Machine-learning estimates, not calculations

According to ML-DFT-HSE06, Au diffusing interstitially in tetragonal ZrO2 (charge state -1) has a migration barrier of 1.35 eV.